Surrogate-model predictions for materials that may not exist

We ran ML-r2SCAN on a neutral Cu vacancy in SrErCuS3 (Cmcm) (Cu-rich) and found that its formation energy E_f is 0.87 eV.
We ran ML-r2SCAN+rVV10 on a-Ge-O-N (N/(N+O) = 0.34) (remark: a learned potential made the glass) and found that its elastic modulus is 81 GPa.
We ran ML-r2SCAN on the (100) surface of HfTa5Sb4 (C2/m) and found that its HCOO adsorption energy using the regularized-restored SCAN (r²SCAN) functional is -2.84 eV.
When a trigonal La2O2Se(01-11)/tetragonal BaS3(001) heterostructure, lattice match 2 is calculated with ML-r2SCAN+rVV10 with HSE06 band edges, the valence band offset Ev(La2O2Se) − Ev(BaS3) is 0.97 eV.
We ran ML-r2SCAN on a learned potential's paths on La vacancy migration in La2Si2OsAu (C2/m) (path: the easiest) and found that its migration barrier is 1.86 eV.
When YCrTiO6 (Cc) is calculated with ML-HSE06, the formation energy is -2.78 eV per atom.
When BaSr2S3O9 (I41/amd) is calculated with ML-r2SCAN, the effective mass of electrons is 3.2 m_0.
We ran ML-r2SCAN+rVV10 on AlAsSe3 (C2/m) and found that its hole mass is 0.99 m_0.
We ran ML-r2SCAN on a TiC/AlSb(110) Schottky contact and found that its interfacial energy is 1.03 J/m².
We ran ML-HSE06+SOC on the In0.9375Ga0.0625As0.4375P0.5625/In0.5Al0.5As0.75Sb0.25 heterojunction, strained to InP (001) (remark: this method failed a lab check) and found that its valence band offset Ev(In0.9375Ga0.0625As0.4375P0.5625) − Ev(In0.5Al0.5As0.75Sb0.25) is -0.29 eV.
We ran ML-r2SCAN on the (001) surface of Al5CaAu5 (C2/m) and found that its vacuum work function is 3.99 eV.
When BaCaPr2Bi3Pd2 (P-3m1) is calculated with ML-HSE06 (remark: 4f levels left out), the estimated band-gap energy is 0.00 eV.
We ran ML-HSE06 on O on P's site in AlGeP (P3m1) (remark: further charges may be stable) and found that its acceptor ionization energy (−1/0) is 0.55 eV.
We ran ML-r2SCAN on amorphous S91La9 oxynitride with 18% N (remark: a learned potential made the glass) and found that its ΔEf is -1.89 eV per atom.
When a LaRh2/SiGe(110) Schottky contact is calculated with ML-r2SCAN with HSE06 band edges (remark: this method failed a lab check), the n-SBH is 0.71 eV.
We ran ML-r2SCAN+rVV10 with HSE06 band edges on P63/mmc CuS(0001) on Pna21 BeSiN2(010), fit 2 (remark: this method failed a lab check) and found that its n-SBH is 3.54 eV.